These calculated values have been blurred a little, so none is exact

crystal; space group; case; method; remark; result
monoclinic HfO2; P2_1/c; complex of barium incorporated on the hafnium sublattice and scandium incorporated on the hafnium sublattice (Ba(Hf)–Sc(Hf)); approximate DFT-HSE06; -; pairing energy ((Ba(Hf)-Sc(Hf))′′′ from Ba(Hf)′′ + Sc(Hf)′, energy cost of separating the pair) -0.06 eV
theta-Al2O3; -; complex of hafnium incorporated on the aluminum sublattice and an interstitial hydrogen atom (Hf(Al)–H(i)); approximate DFT-HSE06; -; pairing energy (p-type limit, EF = Ev, energy cost of separating the pair) -0.15 eV
4H-CSi; -; complex of boron incorporated on the silicon sublattice and magnesium incorporated on the silicon sublattice (B(Si)–Mg(Si)); approximate DFT-HSE06; B_Si–Mg_Si can rearrange into a lower defect; transition level ε(-/2-) measured from the VBM 1.2 eV